Machine-learning estimates, not calculations

When rhombohedral Ni$_{3}$S$_{2}$(01-12) on rock-salt ThSe(100) is calculated with estimated r2SCAN+rVV10, the work of separation is 2.4 J m-2.
We ran estimated r2SCAN+rVV10 on monoclinic TiO(001) on bcc V(110) and found that its work of separation is 3.6 J m-2.
We ran estimated r2SCAN+rVV10 on body-centered tetragonal In(101) on tetragonal GeO$_{2}$(110) (remark: this method failed a lab check: work of separation) and found that its work of separation is 0.8 J m-2.
We ran estimated r2SCAN+rVV10 on hexagonal Hf(0001) on hexagonal Cr$_{2}$AlC(0001) and found that its work of separation is 4.9 J m-2.
When FeB-type ZrGe(010) on bcc K(100) is calculated with estimated r2SCAN+rVV10, the work of separation is 0.9 J m-2.
When hexagonal AlB$_{2}$(10-11) on rhombohedral NaRhO$_{2}$(0001) is calculated with estimated r2SCAN+rVV10 (remark: this method failed a lab check: work of separation), the work of separation is 0.8 J m-2.
We ran estimated r2SCAN+rVV10 on Sc(0001) on Li3PO4(010) (lithiophosphate structure) (remark: this method failed a lab check: a work of adhesion's change between two substrates) and found that its work of separation is 0.9 J m-2.
We ran estimated r2SCAN+rVV10 on monoclinic As$_{2}$Se$_{3}$(010) on rhombohedral KTbS$_{2}$(10-14) and found that its work of separation is 0.3 J m-2.
When cubic TbHg(100) on trigonal CaZn$_{2}$As$_{2}$(0001) is calculated with estimated r2SCAN+rVV10 (remark: this method failed a lab check: work of separation), the work of separation is 2 J m-2.
We ran estimated r2SCAN+rVV10 on orthorhombic SrHfO$_{3}$(010) on orthorhombic BiInO$_{3}$(100) and found that its work of separation is 1.3 J m-2.
We ran estimated r2SCAN+rVV10 on cubic Pd$_{3}$Sn(100) on tetragonal WSi$_{2}$(110) and found that its work of separation is 4.1 J m-2.
We ran estimated r2SCAN+rVV10 on cubic Mo$_{3}$Si(111) on rhombohedral Sb$_{2}$TeSe$_{2}$(0001) (remark: this method failed a lab check: work of separation) and found that its work of separation is 2.6 J m-2.
When Na(110)/MnP-type PtSi(210) is calculated with estimated r2SCAN+rVV10 (remark: this method has passed no lab check, and failed one on pairs that react), the work of separation is 1.7 J m-2.
When hexagonal Ti(0001) on tetragonal CuAl$_{2}$(101) is calculated with estimated r2SCAN+rVV10, the work of separation is 3.6 J m-2.
We ran estimated r2SCAN+rVV10 on cubic V$_{3}$Si(100) on hexagonal MoC(10-10) and found that its work of separation is 5.2 J m-2.
When P42/mnm GeO2(110) on P-62m SrAs(10-10) is calculated with estimated r2SCAN+rVV10, the work of separation is 1.6 J m-2.